At the ML-r2SCAN+rVV10 level, cubic MgTe2(110) with a rhombohedral KLaS2(0001) overlayer (remark: this method failed a lab check) shows an ideal work of separation of 0.25 J/m2.
At the ML-r2SCAN+rVV10 level, a neutral vacancy on the O sublattice in monoclinic barium yttrium oxide Ba5YO6 (space group C2/m) (O-rich growth conditions) shows an E_form of 6.76 eV.
According to ML-r2SCAN with HSE06 band edges, MgIr2 on GaSb(110) (remark: this method failed a lab check) has a Schottky barrier to the conduction band of 0.32 eV.
At the ML-r²SCAN level, the (201) surface of Sc2TiRh5Si2 (space group P4/mbm) shows a vacuum work function of 4.17 eV.
According to ML-r2SCAN with HSE06 band edges, Mn at the Nb position in cubic copper niobium sulfide (Cu3NbS4) (space group P-43m) (at the allowed chemical potentials that minimize its formation energy) (remark: further charges may be stable) has a formation energy with the Fermi level at midgap of 0.20 eV.
According to ML-HSE06+SOC, the junction between HgCdTe (Hg fraction 0.5625) and Hg0.375Cd0.625S0.25Te0.75 (substrate: CdTe(001)) (remark: this method failed a lab check) has a band offset CBM(Hg0.375Cd0.625S0.25Te0.75) − CBM(Hg0.5625Cd0.4375Te) of 0.02 eV.
According to ML-HSE06, the (1 0 0) surface of monoclinic calcium zinc fluoride CaZn3F8 (space group P2_1/c) (from the bulk band edges) has an ionization energy of 9.72 eV.
According to ML-r2SCAN+rVV10, monoclinic silver gallium iodide Ag3GaI4 (space group P2) has a predicted band-gap energy of 1.79 eV.